Approximate values: calculated results with some random noise added.

Applied to P for Si in plane 3 (site 1, with 2 Ge and 2 Si as neighbours) at a contact of amorphous Ti0.50(Si,Ge)0.50 on Si0.5Ge0.5, sample 9, approximate r2SCAN (VASP, relaxed) gives the segregation energy from the bulk as -0.3 eV.
The approximate r2SCAN (VASP, relaxed) value of the segregation energy from the bulk for As_Si at the a-Ti$_{0.50}$(Si,Ge)0.50/Si$_{0.5}$Ge$_{0.5}$ contact (sample 3, plane 2, site 2, neighbours: 2 Ge, 2 Si) is about -0.8 eV.
According to approximate r2SCAN (VASP, relaxed, k points: 4), the segregation energy from the bulk for As_Si at the a-Ti$_{0.33}$Si$_{0.67}$/Si contact (plane 3, site 1, 4 Si neighbours, sample 2) equals -0.63 eV.
The approximate r2SCAN (VASP, relaxed) segregation energy from the bulk for As_Si at the a-Ti$_{0.33}$(Si,Ge)0.67/Si$_{0.5}$Ge$_{0.5}$ contact (sample 3, plane 1, site 1, neighbours: 1 Ge, 3 Si) is -0.86 eV.
Approximate HSE06 + spin-orbit coupling puts the segregation energy from the bulk for As for Si in plane 4 (site 1, with 4 Si as neighbours) at a contact of amorphous Ti0.50Si0.50 on Si, sample 14 at -0.37 eV.
We report the approximate r2SCAN (VASP, relaxed) segregation energy from the bulk for As_Si at the a-Ti$_{0.50}$(Si,Ge)0.50/Si$_{0.5}$Ge$_{0.5}$ contact (sample 7, plane 3, site 1, neighbours: 3 Ge, 1 Si) as about -0.78 eV.
Within approximate HSE06 + spin-orbit coupling, the segregation energy from the bulk for S for Si in plane 2 (site 2, with 1 Ti and 4 Si as neighbours) at a contact of amorphous Ti0.50Si0.50 on Si, sample 26 comes to -1.6 eV.
The approximate HSE06 + spin-orbit coupling prediction for the segregation energy from the bulk of B replacing Si in atomic plane 1 of the interface between amorphous Ti$_{0.50}$Si$_{0.50}$ and Si (site 5, coordinated to 3 Ti and 2 Si, wide sample 4) is 0.4 eV.
Within the approximate r2SCAN (Ansatz, unrelaxed) approximation, the segregation energy from the bulk for Ga for Si in plane 2 (site 3, with 4 Si as neighbours) at a contact of amorphous Ni0.50Si0.50 on Si, sample 4 takes the value about -0.27 eV.
Density functional theory with approximate r2SCAN (Ansatz, unrelaxed, k points: 4) puts the segregation energy from the bulk for Ga_Si at the a-Ni$_{0.50}$Si$_{0.50}$/Si contact (plane 2, site 3, 4 Si neighbours, sample 4) at -0.30 eV.
